Output of a DFT surrogate for known or invented materials (not simulated directly)

| crystal | symmetry | theory | m_e* [m₀] |
|---|---|---|---|
| Mg5In2S8 | I-4m2 | ML-r2SCAN meta-GGA | 0.31 |
| rhombohedral NNaO3 | R3m | ML-r2SCAN meta-GGA | 2.09 |
| KScSnBr6 | P312 | ML-r2SCAN+rVV10 | 13.1 |
| rhombohedral BaK2Se5SnU | R3m | ML-r2SCAN+rVV10 | 7.4 |
| orthorhombic AuLaSSe2Sr | Cmcm | ML-r2SCAN+rVV10 | 0.55 |
| CaPbGeBr6 | P-31c | ML-r2SCAN+rVV10 | 0.75 |
| tetragonal CrCsK2O4 | I-42m | ML-r2SCAN+U | 4.2 |
| monoclinic Bi3Cl5O10Pd4 | C2/m | ML-r2SCAN+rVV10 | 0.74 |
| Ra2Cu2N2Te2O13 | C2/c | ML-r2SCAN meta-GGA | 12.9 |
| monoclinic C12H10O4BSb2 | C2/c | ML-r2SCAN+rVV10 | 2.57 |
| tetragonal F5Rb4Tl | I4/m | ML-r2SCAN meta-GGA | 0.98 |
| orthorhombic AgBiGd2Na2Te6 | Pmmn | ML-r2SCAN+rVV10 | 0.68 |